Within ML-HSE, monoclinic C₁₃H₂₀NdNO₂ in C2, No. 5 (remark: 4f levels left out) is found to have an estimated E_gap of 4.9 eV.
Within ML-HSE, trigonal VMnAsO₆ in P312, No. 149 is found to have an estimated E_gap of 1.8 eV.